Machine-learning estimates, not calculations

Within estimated r2SCAN+rVV10, a nickel (111)/beryllium aluminate (101) (olivine type) stack (remark: this method failed a lab check: a work of adhesion's change between two substrates) is found to have a reversible work per unit area to separate the interface into two free surfaces of 1.43 J/m2.

Within estimated r2SCAN+rVV10, niobium diselenide (0001) (P63/mmc) with a Pt2B (10-10) (P63/mmc) overlayer is found to have a work per unit area to separate the interface into two free surfaces of 1.24 J/m2.

R-3c AlF3(10-11) on P63/mmc BN(0001) was studied in estimated r2SCAN+rVV10, where its work per unit area to separate the interface into two free surfaces equals 0.2 J/m2.

Within estimated r2SCAN+rVV10, AgScSe2 (10-12) (P-3m1) with an Al2Ge2O7 (100) (C2/c) overlayer is found to have a work per unit area to separate the interface into two free surfaces of 0.69 J/m2.

Within estimated r2SCAN+rVV10, Fm-3m Ir(111) on Pmmn TaNi3(010) is found to have a work per unit area to separate the interface into two free surfaces of 5.38 J/m2.

Within estimated r2SCAN+rVV10, a silver (001)/hafnium oxide (001) (tetragonal zirconia structure) stack (remark: this method failed a lab check: a work of adhesion's change between two substrates) is found to have a reversible work per unit area to separate the interface into two free surfaces of 0.69 J/m2.

Within estimated r2SCAN+rVV10, rubidium selenide (111) (Fm-3m) with a silica (100) (I-42d) overlayer is found to have a work per unit area to separate the interface into two free surfaces of 0.57 J/m2.

dimolybdenum nitride (101) (I41/amd) with an Y3Ge4 (001) (Cmcm) overlayer was studied in estimated r2SCAN+rVV10, where its work per unit area to separate the interface into two free surfaces equals 3.32 J/m2.

nickel arsenide (10-11) (P63/mmc) with a niobium gallium carbide (0001) (P63/mmc) overlayer was studied in estimated r2SCAN+rVV10, where its work per unit area to separate the interface into two free surfaces equals 4.19 J/m2.

Within estimated r2SCAN+rVV10, gallium(III) selenide (010) (Cc) with a calcium fluoride (110) (Fm-3m) overlayer is found to have a work per unit area to separate the interface into two free surfaces of 0.8 J/m2.

Within estimated r2SCAN+rVV10, magnesium chloride (0001) (P-3m1) with a MgPd (100) (Pm-3m) overlayer (remark: this method failed a lab check: work of separation) is found to have a work per unit area to separate the interface into two free surfaces of 0.43 J/m2.

Within estimated r2SCAN+rVV10, P42/mnm TiO2(110) on F-43m CdS(110) is found to have a work per unit area to separate the interface into two free surfaces of 0.35 J/m2.

Within estimated r2SCAN+rVV10, AlInN2 (100) (Pmc21) [wurtzite (11-20)] with a TmTl (110) (Pm-3m) overlayer (remark: this method failed a lab check: work of separation) is found to have a work per unit area to separate the interface into two free surfaces of 2.26 J/m2.

Within estimated r2SCAN+rVV10, antimony (0001) (R-3m) with a Ni2In3 (0001) (P-3m1) overlayer is found to have a work per unit area to separate the interface into two free surfaces of 1.15 J/m2.

lanthanum ferrite (100) (Pnma) with a zirconium monogermanide (110) (Pnma) overlayer was studied in estimated r2SCAN+rVV10 (remark: this method failed a lab check: work of separation), where its work per unit area to separate the interface into two free surfaces equals 2.12 J/m2.

Within estimated r2SCAN+rVV10, tungsten (111) (Im-3m) with a ThNi2 (0001) (P6/mmm) overlayer is found to have a work per unit area to separate the interface into two free surfaces of 5 J/m2.

Ba2ZnSb2 (110) (Ibam) with a Co2FeAl (111) (Fm-3m) overlayer was studied in estimated r2SCAN+rVV10 (remark: this method failed a lab check: work of separation), where its work per unit area to separate the interface into two free surfaces equals 1.76 J/m2.

Within estimated r2SCAN+rVV10, Ibam Ba2ZnAs2(010) on I4/mmm CaO2(001) is found to have a work per unit area to separate the interface into two free surfaces of 0.9 J/m2.

Within estimated r2SCAN+rVV10, HoMg (110) (Pm-3m) with a rhenium (0001) (P63/mmc) overlayer is found to have a work per unit area to separate the interface into two free surfaces of 3.41 J/m2.

SrAgP (0001) (P63/mmc) with a scandium digermanide (010) (Cmcm) overlayer was studied in estimated r2SCAN+rVV10 (remark: this method failed a lab check: work of separation), where its work per unit area to separate the interface into two free surfaces equals 1.54 J/m2.

P63/mmc Ti3Al(10-10) on R-3m MoB2(10-11) was studied in estimated r2SCAN+rVV10, where its work per unit area to separate the interface into two free surfaces equals 5.54 J/m2.

Within estimated r2SCAN+rVV10, germanium nitride (10-10) (P31c) with a platinum digermanide (110) (Pnnm) overlayer (remark: this method failed a lab check: work of separation) is found to have a work per unit area to separate the interface into two free surfaces of 2.98 J/m2.

F-43m GaSb(100) on F-43m YNiSb(110) was studied in estimated r2SCAN+rVV10, where its work per unit area to separate the interface into two free surfaces equals 1.68 J/m2.

an aluminum (111)/Sn-terminated calcium stannate (010) (orthorhombic perovskite type) stack was studied in estimated r2SCAN+rVV10 (remark: this method failed a lab check: a work of adhesion's change between two substrates), where its reversible work per unit area to separate the interface into two free surfaces equals 2.41 J/m2.

Cmc21 Si2N2O(010) on P41212 SiO2(101) was studied in estimated r2SCAN+rVV10, where its work per unit area to separate the interface into two free surfaces equals 2.81 J/m2.

Within estimated r2SCAN+rVV10, thallium(I) oxide (0001) (R-3m) with a Hf2Te (001) (C2/m) overlayer (remark: this method failed a lab check: work of separation) is found to have a work per unit area to separate the interface into two free surfaces of 0.61 J/m2.

P4/mmm SrNb4O6(001) on I-4 Cu2ZnGeTe4(001) was studied in estimated r2SCAN+rVV10 (remark: this method failed a lab check: work of separation), where its work per unit area to separate the interface into two free surfaces equals 1.46 J/m2.

I4/mmm In(001) on P-6m2 WN(10-12) was studied in estimated r2SCAN+rVV10, where its work per unit area to separate the interface into two free surfaces equals 2.66 J/m2.

Within estimated r2SCAN+rVV10, a rhenium (0001)/aluminum nitride (10−10) (wurtzite type) stack (remark: this method failed its lab check) is found to have a reversible work per unit area to separate the interface into two free surfaces of 2.82 J/m2.

strontium pyroborate (100) (P21/c) with a nickel diantimonide (010) (Pnnm) overlayer was studied in estimated r2SCAN+rVV10 (remark: this method failed a lab check: work of separation), where its work per unit area to separate the interface into two free surfaces equals 0.51 J/m2.

pentavanadium trisilicide (110) (I4/mcm) with a Nb3B4 (001) (Immm) overlayer was studied in estimated r2SCAN+rVV10, where its work per unit area to separate the interface into two free surfaces equals 5.3 J/m2.

antimony telluride (0001) (R-3m) with a cadmium selenide (111)A (F-43m) overlayer was studied in estimated r2SCAN+rVV10, where its work per unit area to separate the interface into two free surfaces equals 0.3 J/m2.